Machine-learning estimates, not calculations

compound & space group & case & functional & result \\
\hline
carbon (C) & Fd$\bar{3}$m, #227 & complex formed by substitutional phosphorus and substitutional nickel (P$_{\mathrm{C}}$–Ni$_{\mathrm{C}}$) & ML-hybrid DFT (HSE06) & binding energy (positive if they attract) (between neutral defects) 3.22 eV \\
gallium nitride (GaN) & - & complex formed by sodium at an interstitial site and interstitial nitrogen (Na$_{\mathrm{i}}$–N$_{\mathrm{i}}$) & ML-predicted hybrid DFT (HSE06) & binding energy (positive if they attract) (between neutral defects) 1.82 eV \\
beta-Si3N4 & P63/m & Ga on Si's site next to Zr on Si's site & ML-estimated hybrid DFT (HSE06) & binding energy (positive if they attract) (Ga_Si(-1) + Zr_Si(-2) → Ga_Si–Zr_Si(-3)) -0.98 eV \\
bixbyite scandium oxide & - & complex formed by cobalt at an interstitial site and hafnium substituting for scandium (Co$_{\mathrm{i}}$–Hf$_{\mathrm{Sc}}$) & surrogate hybrid DFT (HSE06) & binding energy (positive if they attract) (Hf_Sc(+1) + Co_i(0) → Hf_Sc–Co_i(+1)) 0.16 eV \\